Task: estimate the ML-DFT-r2SCAN result for FePtF7 (Pa-3) (at 300 K).
Answer: lattice thermal conductivity without isotope scattering 3.11 W m⁻¹ K⁻¹

Q: What does ML-r2SCAN+rVV10 give for C5H2N4 (Pca21)?
A: The electron effective mass is 4.9 mₑ.

Task: estimate the ML-DFT-r2SCAN result for Li2TiTeO6 (P-31c).
Answer: ε(0) 19.1

Task: estimate the ML-r2SCAN+U result for BaY2CoO5 (Imm2).
Answer: shear modulus G 66 GPa

Task: estimate the ML-r2SCAN with HSE06 band edges result for VSb2 on GaP(001) (remark: this method failed a lab check).
Answer: n-type barrier height 1.28 eV

Task: estimate the ML-r2SCAN+rVV10 result for the SrLaAlS4(0 1 1) surface (P21/m) (from the bulk band edges).
Answer: ionization potential 5.04 eV

Q: What does ML-r2SCAN+rVV10 give for the Au (111)/rock salt-structured KCl (110) interface (remark: this method failed a lab check)?
A: The reversible work per unit area to separate the interface into two free surfaces is 0.41 J/m².

Task: estimate the ML-r2SCAN+rVV10 result for the La3CdO(1 1 1) surface (Pm-3m).
Answer: E_vac − EF 3.30 eV

Task: estimate the ML-r2SCAN+rVV10 result for Cs2CeAcS4 (P2/m).
Answer: hole effective mass 35 mₑ

Task: estimate the ML-r2SCAN+rVV10 result for the (Cs_Sn + Sn_Cs) defect complex in CsSnBi (Imm2) (charge: 0).
Answer: formation energy of a close antisite pair 1.38 eV

Task: estimate the ML-r2SCAN+rVV10 result for the AgGdTe2(01-12) surface (R-3m).
Answer: surface energy γ 0.50 J/m²

Task: estimate the ML-DFT-r2SCAN result for amorphous SiO2/HfO2 with an oxide layer of 50% Eu and 50% Gd, at 10.9×10¹⁴ cations/cm² (remark: a learned potential made the glass; this method failed a lab check; the HfO2 is largely crystalline).
Answer: threshold voltage shift ΔVth -0.451 V